| formula | symmetry | system | functional | remark | result |
|---|---|---|---|---|---|
| Cl8Ga2V | C2/c | - | ML-HSE06 hybrid DFT | - | estimated band gap 3.80 eV |
| HfHoMoO6 | R3 | - | ML-r²SCANh | - | electronic permittivity 4.83 |
| cubic FeCo(110) contact to tetragonal AgInS2(110) | - | - | ML-r²SCAN+rVV10 with HSE06 band edges | this method failed a lab check | electron barrier -0.23 eV |
| GeN4SiZn2(172) surface | Pmn2_1 | - | ML-r2SCAN meta-GGA | - | surface energy 1.90 J/m2 |
| As4Ca6Ti2Zn3 | I4/mmm | - | ML-r2SCAN meta-GGA | - | plasma frequency 2.12 eV |
| Ag18N6NiO18Se5 | P3 | - | ML-r2SCAN meta-GGA | - | hole mass 3.03 m_e |
| ML GaS/Pt(110) | - | - | ML-r²SCAN+rVV10 with HSE06 band edges | this method failed a lab check | electron barrier 1.03 eV |
| AlGaN2(10-10) contacted by Ta2Ni | - | - | ML-r2SCAN meta-GGA | - | interface energy 1.21 J/m² |
| La2TlGaS5 | Cmc21 | N on S's site | ML-DD-RSH-CAM | further charges may be stable | transition level above valence band (0/-1) 0.55 eV |
| amorphous La37Si33Ta30 oxynitride with 39% N | - | - | ML-r2SCAN meta-GGA | a learned potential made the glass | formation energy -2.47 eV/atom |
| ML MoS2 channel with an a-Sc0.6P0.4O1.5 dielectric | - | - | ML-r²SCAN with hybrid band edges | a learned potential made the glass; this method failed a lab check | electron barrier 2.87 eV |
| Zr2Ti3S2 | R3m | - | ML-r2SCAN meta-GGA | - | bulk modulus 132 GPa |